Estimates for ideal, clean interfaces

Q: What does surrogate r2SCAN+rVV10 give for R-3m RbLuS2(0001) on C2/c ZrMo2O8(20-1)?
A: The ideal work of separation is 0.52 J m-2.

Task: estimate the surrogate r2SCAN+rVV10 result for the WC (10$\bar{1}$0) (P$\bar{6}$m2)/Sr$_{2}$Ru$_{3}$O$_{10}$ (10$\bar{1}$) (C2/m) interface.
Answer: ideal work of separation 2.49 J m-2

Q: What does surrogate r2SCAN+rVV10 give for P63/mmc NiSb(10-11) on P6422 TaSi2(10-10)?
A: The ideal work of separation is 3.16 J m-2.

Task: estimate the surrogate r2SCAN+rVV10 result for the ZrTe$_{2}$ (0001) (P$\bar{3}$m1)/CrGeTe$_{3}$ (0001) (R$\bar{3}$) interface (remark: this method failed a lab check: work of separation).
Answer: ideal work of separation 0.32 J m-2

Q: What does surrogate r2SCAN+rVV10 give for the WN (10$\bar{1}$0) (P$\bar{6}$m2)/SiGe (110) (F$\bar{4}$3m) interface (remark: this method failed a lab check: work of separation)?
A: The ideal work of separation is 1.25 J m-2.

Task: estimate the surrogate r2SCAN+rVV10 result for Pm-3m SmRh(110) on Cmcm VB(010).
Answer: ideal work of separation 3.95 J m-2

Task: estimate the surrogate r2SCAN+rVV10 result for the NbSe$_{2}$ (0001) (P6$_{3}$/mmc)/Pd (111) (Fm$\bar{3}$m) interface.
Answer: ideal work of separation 1.76 J m-2

Task: estimate the surrogate r2SCAN+rVV10 result for P63/mmc SrCuAs(0001) on Fm-3m SrCl2(111).
Answer: ideal work of separation 0.32 J m-2

Q: What does surrogate r2SCAN+rVV10 give for the WC (10$\bar{1}$0) (P$\bar{6}$m2)/MgSe$_{2}$ (100) (Pa$\bar{3}$) interface (remark: this method failed a lab check: work of separation)?
A: The ideal work of separation is 1.1 J m-2.

Task: estimate the surrogate r2SCAN+rVV10 result for Im-3m V(100) on Pm-3m VIr3(110).
Answer: ideal work of separation 6.15 J m-2

Task: estimate the surrogate r2SCAN+rVV10 result for the Ga (100) (Cmce)/AgCuS (001) (Cmcm) interface (remark: this method failed a lab check: work of separation).
Answer: ideal work of separation 1.51 J m-2

Q: What does surrogate r2SCAN+rVV10 give for the Zr$_{5}$Ge$_{3}$ (10$\bar{1}$0) (P6$_{3}$/mcm)/Al (111) (Fm$\bar{3}$m) interface?
A: The ideal work of separation is 3.17 J m-2.